Within ML-r²SCAN, Hf3Ni7Ge4 (C2/m) is found to have an imaginary part of the interband dielectric function at 1.25 eV of 29.3. Within ML-r2SCAN+rVV10, rhombohedral La8Te2PSe3S2 (R-3m) is found to have an imaginary part of the interband dielectric function at 1.25 eV of 6.6. Within ML-r²SCAN, tetragonal Ti2Zr3Zn (P4/mmm) is found to have an imaginary part of the interband dielectric function at 1.25 eV of 34.3. Within ML-r²SCAN, YPdCu (Cmcm) is found to have an imaginary part of the interband dielectric function at 1.25 eV of 23.0. Within ML-r²SCAN, Ir2Ni3Cu (P63/mmc) is found to have an imaginary part of the interband dielectric function at 1.25 eV of 53.7. Within ML-r²SCAN, tetragonal Sr2Zn4Ge3Hg (P-4m2) is found to have an imaginary part of the interband dielectric function at 1.25 eV of 11.5. Within ML-r²SCAN, monoclinic RhPt3B2 (Pm) is found to have an imaginary part of the interband dielectric function at 1.25 eV of 16.3. tetragonal CaAg6Ga (P4/mmm) was studied in ML-r²SCAN, where its imaginary part of the interband dielectric function at 1.25 eV equals 29.1. tetragonal Mg4Cu3Ta (I4/mmm) was studied in ML-r²SCAN, where its imaginary part of the interband dielectric function at 1.25 eV equals 40.5. Within ML-r²SCAN, orthorhombic NpAuZn2 (Cmmm) is found to have an imaginary part of the interband dielectric function at 1.25 eV of 32.3. Within ML-r²SCAN, cubic CaHg (Pm-3m) is found to have an imaginary part of the interband dielectric function at 1.25 eV of 6.4. tetragonal GdHfAg2GePd3 (P4/mmm) was studied in ML-r²SCAN, where its imaginary part of the interband dielectric function at 1.25 eV equals 21.0.